Calculated results with some random noise added

crystal  symmetry  case  theory  migration barrier in the (0 0 1) plane [eV]
hexagonal GaN  P6₃mc, #186  diffusion of interstitial Fe, wurtzite, +2 charge state, unpaired electrons: 4  approximate HSE06  0.95